Rough figures, taken from calculations and perturbed at random

approximate HSE06 gives the H_i-O_i complex in hexagonal La2O3 (P-3m1) (remark: the host may rearrange around O_i(+2)) a binding energy (Fermi level at the host's own trapped hole's level) of -1.28 eV.
approximate HSE06 predicts that a missing N atom in wurtzite AlN (P63mc) has a transition level for -1/-2 relative to the VBM of 5.65 eV.
approximate HSE06 gives substitutional Al on the Ga site immediately neighbouring Fe substituting for Ga in hexagonal GaN a binding energy (attraction positive) for Al_Ga(0) + Fe_Ga(0) → Al_Ga–Fe_Ga(0) of 0.13 eV.
approximate HSE06 predicts that Cr migration by the interstitial mechanism in TiO2 (P42/mnm) (rutile, charge +3, unpaired electrons: 3) (remark: By the program's test, r2SCAN's top is a crossing of two electronic states, and not a smooth saddle) has a migration barrier (along [0 0 1]) of 1.65 eV.
approximate HSE06 predicts that a vacancy of O next to interstitial H in m-HfO2 has a pair binding energy (v_O(0) + H_i(-1) → v_O–H_i(-1)) of 0.37 eV.
approximate HSE06 gives substitutional Y on the Hf sublattice paired with an Y_Zr substitution in HfZrO4 (Pc) (an ordered alloy) a neutral-state association energy of 0.35 eV.
approximate HSE06 predicts that lithium replacing a gallium atom paired with the oxygen vacancy in β-Ga2O3 (C2/m) has a ε(+2/+1) referenced to the valence band edge of 0.11 eV.
approximate HSE06 gives a complex of Ca in place of one Al atom and Si on the Al site in alpha-Al2O3 (R-3c) a binding energy (positive if they attract) (Ca_Al(-1) + Si_Al(-1) → Ca_Al–Si_Al(-2)) of -0.45 eV.
approximate HSE06 predicts that the first-neighbour pair formed by Cu occupying one Ga site and a single Ga atom replacing As in ZB GaAs (remark: Cu_Ga–Ga_As can rearrange into a lower defect) has a binding energy associated with Cu_Ga(-1) + Ga_As(-1) → Cu_Ga–Ga_As(-2) of 0.95 eV.
approximate HSE06 gives a complex of substitutional Cl on the O site and a vacancy on the O sublattice at nearest-neighbour separation in zincite (ZnO) a (+3/+1) level measured from the valence band maximum of 0.85 eV.
approximate HSE06 predicts that substitutional Ta on the Zr sublattice next to a V_O vacancy in monoclinic ZrO2 has a binding energy at E_F = mid-gap of -0.39 eV.
approximate HSE06 gives a complex of O on the C site and S replacing a C atom in diamond (C) (remark: O_C–S_C(-2) has rearranged away from the named sites) a complex binding energy for total charge -2 of 5.93 eV.
approximate HSE06 gives the Ge monovacancy with one As atom in place of a host Si atom as its nearest neighbour in zinc-blende SiGe (an ordered alloy) (remark: As_Si–v_Ge(-2) can rearrange into a lower defect; As_Si–v_Ge(-3) can rearrange into a lower defect; at or just beyond a band edge in HSE06) a -2/-3 ionization level above the VBM of 0.76 eV.
approximate HSE06 predicts that an extra H atom between lattice sites directly beside one Cl atom in place of a host S atom in zinc-blende ZnS has a binding energy (attraction positive) for Cl_S(+1) + H_i(-1) → Cl_S–H_i(0) of 0.74 eV.
approximate HSE06 predicts that the 1NN complex of C on the B sublattice with a vacancy on the N sublattice in hexagonal BN (remark: C_B–v_N can rearrange into a lower defect) has a ε(+1/0) referenced to the valence band edge of 2.95 eV.
approximate HSE06 predicts that a nearest-neighbor pair of interstitial H and a missing C atom in 3C-SiC (F-43m) has a binding energy of the pair in charge state +1 of 2.24 eV.